Machine-learning estimates, not calculations

Compound  Method  Remark  Result
SrNb4O6(001) on a TaMoN(001) substrate  ML-predicted r²SCAN+rVV10  -  work per unit area to separate the interface into two free surfaces 2.54 J m-2
Ni3P(110) on a ScSb(100) substrate  ML-predicted r²SCAN+rVV10  -  work per unit area to separate the interface into two free surfaces 1.87 J m-2
Hf2Si(101) on a Fe2B(101) substrate  ML-predicted r²SCAN+rVV10  -  work per unit area to separate the interface into two free surfaces 3.86 J m-2
TaON(111) on a CaHBr(001) substrate  ML-predicted r²SCAN+rVV10  -  work per unit area to separate the interface into two free surfaces 0.35 J m-2
ZrNi3(10-10) on a MgAs4(101) substrate  ML-predicted r²SCAN+rVV10  this method failed a lab check: work of separation  work per unit area to separate the interface into two free surfaces 2.22 J m-2
P6/mmm ThNi2(10-11) on P42/mnm CoF2(100)  ML-predicted r²SCAN+rVV10  this method failed a lab check: work of separation  work per unit area to separate the interface into two free surfaces 1.89 J m-2
C49-structured HfSi2(101)/Cu(111) interface  ML-predicted r²SCAN+rVV10  this method has passed no lab check, and failed one on pairs that react  reversible work per unit area to separate the interface into two free surfaces 2.95 J m-2
CuSbS2(001) on a PtS(110) substrate  ML-predicted r²SCAN+rVV10  -  work per unit area to separate the interface into two free surfaces 1.03 J m-2
Co2MnSi(110) on an orthorhombic CsPbBr3(010) substrate  ML-predicted r²SCAN+rVV10  this method failed a lab check: work of separation  work per unit area to separate the interface into two free surfaces 0.87 J m-2
Fm-3m LaSe(100) on P6/mmm MgB2(10-11)  ML-predicted r²SCAN+rVV10  -  work per unit area to separate the interface into two free surfaces 1.31 J m-2
Im-3m Na(100) on Fm-3m Fe3Al(110)  ML-predicted r²SCAN+rVV10  -  work per unit area to separate the interface into two free surfaces 1.06 J m-2
HfTe3(001) on a RbAu(110) substrate  ML-predicted r²SCAN+rVV10  this method failed a lab check: work of separation  work per unit area to separate the interface into two free surfaces 0.61 J m-2